# ML estimates for real and hypothetical materials (not simulated directly)

[ML-r2SCAN meta-GGA] MnSn4Pd7W4 (I4mm): bulk modulus B_0 = 166 GPa
[ML-r²SCAN+rVV10] IrZn2Sb(001) surface (P-1): surface energy per unit area = 0.91 J/m^2
[ML-r2SCAN meta-GGA] Sc2Mn2O7 (P21/c): bulk modulus B_0 = 205 GPa
[ML-r2SCAN meta-GGA] LiMg2MnN4 (Pmn21), (100) surface: ionisation energy = 4.34 eV
[ML-r2SCAN meta-GGA] HfGe/ZnS (001) contact: specific interface energy γ_i = -0.06 J/m^2
[ML-r2SCAN meta-GGA] body-centered cubic Nb, isolated Zn impurity: solution energy referenced to the solute's elemental chemical potential = -0.06 eV
[ML-r²SCAN+rVV10] P21/c La2Si2O7(001) on P63/mmc Zr2N2S(0001) (remark: this method failed a lab check): ideal work of separation = 1.31 J/m^2
[ML-r²SCAN+rVV10] ZnCdGa2Ag2S6(110) surface (P-1), from the bulk band edges: ionisation energy = 6.12 eV
[ML-r2SCAN meta-GGA] Re on Si(111), with segregated Se: specific interface energy γ_i = 0.79 J/m^2
[ML-r²SCAN, quasi-harmonic to first order] Al4Zn2Bi2O11 (P1): average linear CTE at 300 K (r2SCAN) = 5.1 ppm/K
[ML-r2SCAN meta-GGA] C14H28CoN2O12(100) surface (P-1): ionisation energy = 5.02 eV
[ML-r2SCAN meta-GGA] CuCo2S4 (P3m1): ΔE_f = -0.42 eV/atom